However they are worded, all statements below give machine-learned estimates of the named method's results, not calculations or measurements. Some random noise has been added.

The ML-predicted r2SCAN segregation energy for a single vanadium interstitial at the junction of Al and SiGe(110) (remark: an idealized interface) is -2.8 eV.
[ML-predicted r2SCAN] The segregation energy (dopant energy at the best interface site minus that inside the semiconductor) for an interface between TiSi2 and SiGe(110) containing the Zn_Si substitutional defect (remark: an idealized interface) is -1.1 eV.
We report the ML-predicted r2SCAN interfacial dopant segregation energy for an extra Fe atom between lattice sites at an interface site in the NbGe2 (CrSi2 type)/Si(111) stack (remark: an idealized interface) as -2.23 eV.
The ML-predicted r2SCAN value of the minimum segregation energy (interface minus semiconductor interior, at the most favourable site) for the Zn_i defect at an interface site in the V3Ge/Ge(110) stack (remark: an idealized interface) is -2.20 eV.
